Surrogate-model predictions

Within ML-predicted r²SCAN+rVV10, Pbam PbZrO3(001) on I41/amd BaCu2O2(001) is found to have a work of separation of 2.35 J/m².
Within ML-predicted r²SCAN+rVV10, tetragonal CuAu (110) deposited on hexagonal YGa2 (10-11) is found to have a work of separation of 2.69 J/m².
Within ML-predicted r²SCAN+rVV10, C15 MgCu2 (111) deposited on AlB2-type ThNi2 (10-11) is found to have a work of separation of 2.87 J/m².
Within ML-predicted r²SCAN+rVV10, orthorhombic SrH2 (100) deposited on chalcopyrite CaGeN2 (110) is found to have a work of separation of 1.3 J/m².
perovskite Ti3AlC (111) deposited on cubic LaH2 (111) was studied in ML-predicted r²SCAN+rVV10, where its work of separation equals 2.38 J/m².
Cmcm Sr3Sn2O7(100) on F-43m GaAs(110) was studied in ML-predicted r²SCAN+rVV10, where its work of separation equals 0.55 J/m².
bcc Nb (110) deposited on orthorhombic Ca2SiO4 (010) was studied in ML-predicted r²SCAN+rVV10 (remark: this method failed a lab check: work of separation), where its work of separation equals 1.16 J/m².
Within ML-predicted r²SCAN+rVV10, P63/mmc Ti3SiC2(0001) on I4/mcm Zr2Ni(110) is found to have a work of separation of 4.64 J/m².
Within ML-predicted r²SCAN+rVV10, P-6m2 LiPd(10-10) on R-3m NaErS2(10-14) (remark: this method failed a lab check: work of separation) is found to have a work of separation of 1.25 J/m².
rock-salt NdTe (100) deposited on cubic AgSbF6 (100) was studied in ML-predicted r²SCAN+rVV10 (remark: this method failed a lab check: work of separation), where its work of separation equals 2.57 J/m².
Within ML-predicted r²SCAN+rVV10, C40 NbGe2 (0001) deposited on brownmillerite Ba2In2O5 (100) (remark: this method failed a lab check: work of separation) is found to have a work of separation of 2.23 J/m².
Within ML-predicted r²SCAN+rVV10, tetragonal Ti2N (110) deposited on cubic V3Sb (110) is found to have a work of separation of 4.7 J/m².
rhombohedral Bi4Se3 (0001) deposited on hexagonal MoS2 (0001) was studied in ML-predicted r²SCAN+rVV10 (remark: this method failed a lab check: work of separation), where its work of separation equals 0.32 J/m².
Within ML-predicted r²SCAN+rVV10, the MoO2 (100)/Bi (0001) interface (remark: this method has passed no lab check, and failed one on pairs that react) is found to have a work of separation of 0.57 J/m².
Within ML-predicted r²SCAN+rVV10, P63/mmc MoSe2(0001) on R-3 CaSnF6(01-12) is found to have a work of separation of 0.15 J/m².
Within ML-predicted r²SCAN+rVV10, orthorhombic Ir2Si (001) deposited on tetragonal SrMoO4 (001) (remark: this method failed a lab check: work of separation) is found to have a work of separation of 0.83 J/m².